formula; space group; system; theory; remark; result
AlP/Al0.25Ga0.75As0.0625Sb0.9375 heterojunction on In0.875Al0.125As(001); -; -; ML-HSE06 with spin–orbit coupling; this method failed a lab check; electron barrier from the first layer into the second 0.74 eV
tetragonal RuIr3Ga13VAlSr3; P4mm; -; ML-r2SCAN; -; bulk modulus 90 GPa
trigonal Sc2HfB6; P3m1; -; ML-r2SCAN; -; bulk modulus 214 GPa
tetragonal Rh5WMg2B2; P4/mbm; -; ML-r2SCAN; -; shear modulus 101 GPa
cubic Al7Ni16Sc6; Fm-3m; -; ML-r2SCAN; -; shear modulus 75 GPa
amorphous Hf53La47 oxynitride with 90% N; -; -; ML-r2SCAN; a learned potential made the glass; static dielectric constant 25.9
monoclinic MgSr2Li4Si2N6(201) slab; C2/m; -; ML-r2SCAN; -; ionization potential 2.83 eV
CuGaO2; Pna21; -; ML-r2SCAN; -; electronic permittivity by r2SCAN 5.66
PbBrF(001) on top of InSe(0001) (P63/mmc); -; -; ML-r2SCAN+rVV10; this method failed a lab check; work of separation 0.21 J/m²
rhombohedral InGaBeO4; R-3; H interstitial; an ML model of the study of a defect (r2SCAN, against HSE06's band edges, with one trapped carrier's self-interaction removed); further charges may be stable; defect's formation energy in mid-gap, under the growth that favours it -0.06 eV
RbLa2AsSe2; P-3m1; -; ML-HSE06; -; predicted band gap 1.47 eV
orthorhombic InAg2La6; Immm; -; ML-r2SCAN; -; predicted band gap 0.00 eV